Surrogate-model predictions

P42/n Nb3Si(110) on Pnnm RuAs2(010) was studied in estimated r²SCAN+rVV10 (remark: this method failed a lab check: work of separation), where its ideal work of separation equals 3.88 J/m2.